# Values estimated by a neural network for possibly hypothetical materials

ML-r2SCAN meta-GGA run on Sc3C2 (P-3m1) finished: Debye temperature θD = 544 K
ML-r²SCAN shifted to the HSE06 gap run on VLa2LiO6 (C2) finished: photon energy at which the direct absorption coefficient reaches 1 μm⁻¹ = 4.66 eV
ML-r2SCAN meta-GGA run on ZnGa2MgSr (Imm2) finished: solar absorptance at zero transmittance = 41.0 %
ML-r²SCAN+rVV10 shifted to the HSE06 gap run on Cs4RbH5 (R-3m) finished: constringence = 14.5
ML-r²SCAN+rVV10 run on La2Hf2O5Po2 (I4/mmm) finished: spacing of the two lowest CBs = 0.08 eV
ML-r2SCAN meta-GGA run on Co2VTa (Cm) finished: minimum unscreened plasma energy over polarizations = 2.32 eV
ML-r2SCAN meta-GGA run on Zr3Te2Cu3 (P2) finished: interband contribution to ε2 at 0.5 eV = 37.8
ML-r2SCAN meta-GGA run on NiZn3BeO5 (P31c), temperature: 300 K finished: anharmonic phonon linewidth as a percentage of phonon frequency (weighted by heat capacity) = 0.98
ML-r²SCAN+rVV10 shifted to the HSE06 gap run on NpMg2Cs3S6 (C2/m) finished: photovoltaic efficiency limit of a 0.5 μm film from direct optical transitions = 16.2 %
ML-r²SCAN+U run on InTiF4 (C2/c) finished: estimated direct-gap volume deformation potential aV = 1.03 eV
ML-r²SCAN+rVV10 run on NpLa2N2Te2 (C2/m) finished: estimated Eg (direct) = 0.68 eV
ML-r2SCAN meta-GGA run on Pd17Y2Sr5 (Cmm2) finished: minimum plasma frequency = 2.29 eV
ML-r2SCAN meta-GGA run on Nb5B2Sn (I4/mcm) finished: volume-normalized absorption cross section of a small nanosphere in water (400–700 nm) = 12.0 μm²/μm³
ML-r2SCAN meta-GGA run on PtCr4La2Ge3 (P-4m2) finished: minimum unscreened plasma energy over polarizations = 1.36 eV
ML-r²SCAN+rVV10 run on C12H40As2Zr3N8S8 (P-1) finished: Debye temperature θD = 309 K
ML-r2SCAN meta-GGA run on TiMnGa5 (P4/mmm) finished: density of states at the Fermi energy = 0.351 per eV per atom
ML-r²SCAN+rVV10 run on ScBa5Te6 (P3) finished: mean sound speed = 2.07 km/s
ML-r²SCAN+U and HSE06 run on Ta4Ni3Ba8O24 (R-3m) finished: n_max − n_min = 0.193
ML-r2SCAN meta-GGA run on PdIrCo2 (P4/mmm) finished: cohesion energy calculated with SO coupling = 4.89 eV atom⁻¹
ML-r²SCAN with spin–orbit coupling run on K2Si2Se5 (C2/c) finished: spin splitting ΔCB = 0.0 meV
ML-r²SCAN+rVV10 run on MnBi6S10 (R-3m) finished: equivalent Debye temperature for the first phonon frequency moment = 288 K
ML-r2SCAN meta-GGA run on InPtMg3 (C2/m) finished: luminous transmittance of a 10 nm thick film = 20.0 %
ML-r²SCAN with HSE06's shift run on a-Si0.62Ge0.2P0.09Hf0.09O2.04 (remark: a learned potential made the glass; this method failed a lab check) finished: refractive index (633 nm) = 1.543
ML-r²SCAN+rVV10 run on PuSr3Te2F6 (C2/m) finished: electron DOS effective mass = 19.1 m_0